1. film of Cu<sub>2</sub>Sb on CdS(10-10): ML-r2SCAN interfacial energy 0.5 J/m2
2. palmierite-type Ba<sub>3</sub>P<sub>2</sub>O<sub>8</sub>(0001) covered by orthorhombic PbZrO<sub>3</sub>(011): ML-r2SCAN+rVV10 with HSE06 band edges hole barrier from PbZrO<sub>3</sub> into Ba<sub>3</sub>P<sub>2</sub>O<sub>8</sub> 0.2 eV
3. antifluorite Na<sub>2</sub>O(110)/ferroelectric orthorhombic HfO<sub>2</sub>(110) stack: ML-r2SCAN+rVV10 (remark: this method failed a lab check) work of separation 2.3 J/m2
4. fcc Al(100)/perovskite LaRhO<sub>3</sub>(110) stack: ML-r2SCAN+rVV10 (remark: this method failed a lab check) work of separation 3.2 J/m2